{"compound": "HfO6Ge4", "space_group": "R-3m", "system": "neutral O vacancy, O-rich", "method": "ML-r²SCAN", "defect formation energy [eV]": 4.5}
{"compound": "Ca4C5", "space_group": "Pbam, No. 55", "system": "neutral calcium vacancy, Ca-rich", "method": "ML-r²SCAN", "defect formation energy [eV]": 2.3}
{"compound": "BePdSe2", "space_group": "P42/mmc, No. 131", "system": "neutral selenium vacancy, Se-rich", "method": "ML-r²SCAN", "defect formation energy [eV]": 3.2}
{"compound": "TlTiGd2N2", "space_group": "P63/mmc, No. 194", "system": "neutral nitrogen vacancy, N-rich", "method": "ML-DFT-LDA", "defect formation energy [eV]": 4.5}
{"compound": "Ti3CrPd12", "space_group": "P4/mmm, No. 123", "system": "neutral palladium vacancy, Pd-rich", "method": "ML-r²SCAN", "defect formation energy [eV]": 1.7}
{"compound": "RhNi3", "space_group": "Pm-3m, No. 221", "system": "neutral rhodium vacancy, Rh-rich", "method": "ML-r²SCAN", "defect formation energy [eV]": 1.5}
{"compound": "Cs3VSe4", "space_group": "Pnma, No. 62", "system": "neutral selenium vacancy, Se-rich", "method": "ML-r²SCAN", "defect formation energy [eV]": 2.9}
{"compound": "Ge2PdSe6", "space_group": "P4212, No. 90", "system": "neutral germanium vacancy, Ge-rich", "method": "ML-r2SCAN+rVV10", "defect formation energy [eV]": 2.1}